Estimates from a network trained on simulations for real and hypothetical materials:

We ran ML-r²SCAN on Sc2Te5Pb2 (Cmcm, no. 63) and found that its hole effective mass m_h* is 0.38 m_0.